# Predictions of a model fitted to DFT for real and hypothetical materials

defect chalcopyrite ZnAl₂Te₄, tellurium antisite on the aluminum site (TeAl)
functional: ML-r2SCAN+rVV10 with HSE06 band edges
remark: further charges may be stable
(0/1-) acceptor level above the valence band: 1.30 eV

tetragonal ordered Hg₀.₅Zn₀.₅S (I-42d), sulfur antisite on the mercury site (SHg)
functional: ML-r2SCAN+rVV10 with HSE06 band edges
remark: further charges may be stable
(0/1-) acceptor level above the valence band: 1.45 eV

BaB2Te4 (Cc), N on Te's site
functional: ML-HSE06
remark: further charges may be stable
(0/1-) acceptor level above the valence band: 0.37 eV

InGeS3 (C2/m), S vacancy
functional: ML-HSE06
remark: further charges may be stable
(0/1-) acceptor level above the valence band: 1.31 eV

tetragonal Cd₅OS₄ (I-4m2), nickel on the cadmium site (NiCd)
functional: ML-r2SCAN with HSE06 band edges
remark: further charges may be stable
(0/1-) acceptor level above the valence band: 2.10 eV

orthorhombic Rb₂ZnH₄ (Pnma), chromium on the zinc site (CrZn)
functional: ML-HSE06
remark: further charges may be stable
(0/1-) acceptor level above the valence band: 4.39 eV

CuGa2AsS2 (I-4m2), As on S's site
functional: ML-DD-RSH-CAM
remark: further charges may be stable
(0/1-) acceptor level above the valence band: 1.14 eV

monoclinic SrGa₂As₂ (P2/m), tin on the arsenic site (SnAs)
functional: ML-HSE06
remark: further charges may be stable
(0/1-) acceptor level above the valence band: 0.01 eV